Machine-learning estimates, not calculations

When CuSe₂ (001) on MgV₂O₆ (001) is calculated with surrogate r²SCAN+rVV10 (remark: this method failed a lab check: work of separation), the separation work is 0.34 J/m^2.
We ran surrogate r²SCAN+rVV10 on SrRuO₃ (010) on Ru (10-10) and found that its separation work is 3.64 J/m^2.
We ran surrogate r²SCAN+rVV10 on cubic C (110) on BaO₂ (110) and found that its separation work is 0.68 J/m^2.
When Zr₅Ge₃ (0001) on TiAl (110) is calculated with surrogate r²SCAN+rVV10, the separation work is 2.87 J/m^2.
When Sb(0001) on LaPO4(001) (monazite structure) is calculated with surrogate r²SCAN+rVV10 (remark: this method failed a lab check: a work of adhesion's change between two substrates), the ideal work of separation (W_sep) is 0.32 J/m^2.
When AlSb (111)A on cubic CdSe (111)A is calculated with surrogate r²SCAN+rVV10, the separation work is 0.99 J/m^2.
We ran surrogate r²SCAN+rVV10 on TmTl (111) on SrPd₅ (10-10) and found that its separation work is 3.75 J/m^2.
When I41/amd Mo2N(001) on Pm-3m SrMg(111) is calculated with surrogate r²SCAN+rVV10, the separation work is 2.14 J/m^2.
When Pnma PtSi(100) on R-3m Ba3Nb2O8(0001) is calculated with surrogate r²SCAN+rVV10 (remark: this method failed a lab check: work of separation), the separation work is 1.2 J/m^2.
We ran surrogate r²SCAN+rVV10 on YB₂ (10-11) on NaF (100) (remark: this method failed a lab check: work of separation) and found that its separation work is 0.72 J/m^2.
We ran surrogate r²SCAN+rVV10 on HoHg (111) on Ag₃Sn (100) and found that its separation work is 1.99 J/m^2.
When Fm-3m Au(110) on I4/mcm CoSn2(110) is calculated with surrogate r²SCAN+rVV10, the separation work is 2.18 J/m^2.
When Zr(0001) on Ta3N5(110) (pseudobrookite structure) is calculated with surrogate r²SCAN+rVV10 (remark: this method failed its lab check), the ideal work of separation (W_sep) is 3.75 J/m^2.
We ran surrogate r²SCAN+rVV10 on VB₂ (10-12) on YSb (100) and found that its separation work is 2.55 J/m^2.
We ran surrogate r²SCAN+rVV10 on Ge (100) on ZnSe₂ (100) and found that its separation work is 1.08 J/m^2.
We ran surrogate r²SCAN+rVV10 on RhSi (110) on CuInO₂ (01-12) (remark: this method failed a lab check: work of separation) and found that its separation work is 1.46 J/m^2.